- Fr2CsSc2Bi4F21 (Cmmm): ML-HSE06, on the structure from r2SCAN electronic permittivity 2.53
- cubic potassium nickel trifluoride (Pm3̄m): ML-HSE06 electronic permittivity 2.30
- cubic Cu₃Lu₂ScSe₆ (P4₃32): ML-r2SCAN electronic permittivity by r2SCAN 8.9
- trigonal As₂Mg₅Sb₂Zn (P3m1): ML-r2SCANh electronic permittivity 10.8
- trigonal KO₄ScSi (P31c): ML-r2SCAN electronic permittivity by r2SCAN 2.70
- orthorhombic H₂SiCO (I2₁2₁2₁): ML-HSE06 electronic permittivity 2.79
- Sr4Bi3SbO12 (C2/c): ML-r2SCAN and HSE06 electronic permittivity 5.12
- CuSnHgF9 (Pmmn): ML-r2SCAN and HSE06 electronic permittivity 2.63
- orthorhombic I₂Li₅N (Immm): ML-r2SCAN electronic permittivity by r2SCAN 3.80
- tetragonal MgN₂Ti (P4/nmm): ML-r2SCAN electronic permittivity 8.1
- hexagonal sodium cobalt oxide (P6₃/mmc): ML-HSE06 electronic permittivity 4.60
- triclinic B₅Cu₅Hg₆S₂₀Zn₄ (P1̄): ML-r2SCAN electronic permittivity by r2SCAN 7.66
- monoclinic As₃Br₂F₃H₂Rb₂ (P2/c): ML-HSE06 electronic permittivity 3.34
- orthorhombic AgS₂SeSrY (Cmcm): ML-HSE06 electronic permittivity 5.72
- monoclinic As₂La₃Mg₂MoO₁₀ (P2₁): ML-HSE06 electronic permittivity 4.42
- orthorhombic K₄S₄Sn (Pnma): ML-r2SCAN electronic permittivity 3.35